| Compound | Symmetry | Case | Functional | Remark | Transition level ε(+1/0) measured from the VBM [eV] |
|---|---|---|---|---|---|
| BAs | F-43m | O on As's site | ML-r²SCAN with HSE06 band edges | further charges may be stable | 0.31 |